Surrogate-model predictions

Q: What does ML-HSE give for the Be–Au complex (Be_Si–Au_C) in 4H-SiC?
A: The complex binding energy for neutral pair from neutral constituents (energy released on pairing) is 3.5 eV.

Task: estimate the estimated HSE result for the Li–Co complex (Li_i–Co_i) in monoclinic HfO2 [P2_1/c, no. 14].
Answer: complex binding energy for E_F at the CBM (energy released on pairing) 0.25 eV

Q: What does ML-HSE give for the Re–Ca complex (Re_Zr–Ca_Zr) in monoclinic ZrO2 [P2_1/c, no. 14]?
A: The complex binding energy for Fermi level at the host's own trapped hole's level (energy released on pairing) is 0.29 eV.